crystal  symmetry  case  theory  ionization potential [eV]
ordered In0.5Ga0.5P(100) slab  No. 92  -  ML-r2SCAN+rVV10  5.53
CoTiO4(112) slab  No. 14  -  ML-r2SCAN+rVV10  7.12
MgPt2SrO6(11-1) slab  No. 10  -  ML-r2SCAN meta-GGA  4.91
Ra2O5S(112) slab  No. 140  -  ML-r2SCAN meta-GGA  3.50
PdLa2SiO6(011) slab  No. 62  -  ML-r2SCAN+rVV10  4.68
PdZnLa2O6(111) slab  No. 14  -  ML-r2SCAN meta-GGA  5.85
Cd8Be2SiS12(03-32) slab  No. 150  -  ML-r2SCAN meta-GGA  6.13
ZnGaPS3  P-4  (100) surface  ML-r2SCAN+rVV10  5.91
GaAgSe2(110) slab  No. 122  -  ML-r2SCAN+rVV10  5.92
Zn3GaPS3  R3m  (11-20) surface  ML-r2SCAN meta-GGA  5.98
C4H7CuNO5  P21/c  (010) surface  ML-r2SCAN meta-GGA  5.60
Sb2SSe2(100) slab  No. 62  -  ML-r2SCAN+rVV10  5.35
Ga4GeSe4  I-4  (211) surface  ML-r2SCAN meta-GGA  5.55
trirutile ZnSb2O6(110) slab  -  -  ML-r2SCAN meta-GGA  7.69
ScHfTaO6  Pna21  (210) surface  ML-r2SCAN meta-GGA  6.98
BeSiO3  R-3  (01-12) surface  ML-r2SCAN meta-GGA  7.25
ordered InAs0.5P0.5(114) slab  No. 115  -  ML-r2SCAN meta-GGA  5.22
K6As2TeO3S4(010) slab  No. 2  -  ML-r2SCAN meta-GGA  4.23
TaBi2AgO6(100) slab  No. 205  -  ML-r2SCAN meta-GGA  5.41
thortveitite-type In2Si2O7(112) slab  -  -  ML-r2SCAN meta-GGA  7.50
InAlSb2  R3m  (11-20) surface  ML-r2SCAN+rVV10  4.95
BiBrF2(0001) slab  No. 166  -  ML-r2SCAN meta-GGA  7.84
ordered Sn3As3.5P0.5(100) slab  No. 5  -  ML-r2SCAN+rVV10  5.12
CaGeW3O12  R-3  (0001) surface  ML-r2SCAN meta-GGA  8.35